Rough figures, taken from calculations and perturbed at random

Crystal & Symmetry & Case & Method & Remark & Result \\
\hline
zinc-blende GaAs & F-43m & substitutional Se on the As sublattice next to a vacant Ga site & approximate HSE06 & v_Ga can rearrange into a lower defect & fixed-charge binding energy (q = -2) 1.22 eV \\
rutile GeO2 & - & nearest-neighbour configuration of a single F atom replacing O and Si on the Ge sublattice & approximate HSE06 & - & binding energy (positive if they attract) (Fermi level at the conduction band's bottom) -0.18 eV \\
wurtzite GaN & P63mc & substitutional Be on the Ga site with As substituting for N as its nearest neighbour & approximate HSE06 & As_N–Be_Ga can rearrange into a lower defect & binding energy associated with As_N(+1) + Be_Ga(0) + h⁺ → As_N–Be_Ga(+2) 1.8 eV \\
beta-Ga2O3 & C2/m & Zr-on-Ga substitution and the Al_Ga substitutional defect side by side & approximate HSE06 & - & binding energy evaluated at the conduction band's bottom -0.31 eV \\
polar orthorhombic HfO2 & - & 1NN complex of substitutional Zr on the Hf site with the Ti_Hf substitutional defect & approximate HSE06 & the host may rearrange around Ti_Hf(+2) & binding energy (attraction positive) for Ti_Hf(+2) + Zr_Hf(0) → Ti_Hf–Zr_Hf(+2) 0.3 eV \\
bixbyite In2O3 & - & 1NN complex of Ti on the In sublattice with a single Zn atom replacing In & approximate HSE06 & - & stabilization energy of the pair in Ti_In(+1) + Zn_In(-1) → Ti_In–Zn_In(0) 0.86 eV \\
β-Si3N4 & P63/m & empty N lattice site in the first coordination shell of one O atom in place of a host N atom & approximate HSE06 & the host may rearrange around O_N(0) & neutral-state association energy 2.1 eV \\
alpha-quartz SiO2 & P3221 & H at an interstitial site and N substituting for O side by side & approximate HSE06 & - & complex binding energy, N_O(-1) + H_i(+1) → N_O–H_i(0) 3.78 eV \\
HfSiO4 & I41/amd & 1NN complex of Al occupying one Si site with La at a site normally held by Hf & approximate HSE06 & Al_Si–La_Hf can rearrange into a lower defect & binding energy (Fermi level at the valence band's top) -0.53 eV \\
Hf0.5Zr0.5O2 in hafnia's polar orthorhombic form, with Hf and Zr in alternate (001) planes & - & C on O's site next to F on O's site & approximate HSE06 & the host may rearrange around C_O–F_O(+7); C_O–F_O(+7) may not be converged; the host may rearrange around C_O(+6); C_O(+6) may not be converged & binding energy of the complex formed via C_O(+6) + F_O(+1) → C_O–F_O(+7) -1.23 eV \\
α-Al2O3 & - & vacancy of O next to a vacancy of O & approximate HSE06 & - & complex binding energy for total charge +2 0.37 eV \\
cubic diamond (C) & - & Si occupying one C site and Si at a site normally held by C side by side & approximate HSE06 & - & energy gain upon Si_C(0) + Si_C(0) + 2 e⁻ → Si_C–Si_C(-2) -2.38 eV \\
wurtzite AlN & - & Sc at an Al site beside Ge substituting for Al & approximate HSE06 & - & binding energy (positive if they attract) (between neutral defects) 0.32 eV \\
zinc-blende GaP & - & Cd on Ga's site next to Si on Ga's site & approximate HSE06 & - & charge-conserving binding energy for Cd_Ga(-1) + Si_Ga(+1) → Cd_Ga–Si_Ga(0) 0.14 eV \\
InGaZnO4 & P2/m & substitutional Si on the Ga sublattice paired with a H_i interstitial, an ordered alloy & approximate HSE06 & - & E_B (neutral) -0.2 eV \\
C-type Y2O3 & - & Al_Y-F_O pair & approximate HSE06 & - & binding energy (Fermi level at the conduction band's bottom) 0.69 eV \\